formula	space group	functional	predicted band gap [eV]
Ni2Te3O8	C2/c	ML-r2SCAN	2.70
CsSc4SiSe2Te2	P4/mmm	ML-r2SCAN	0.00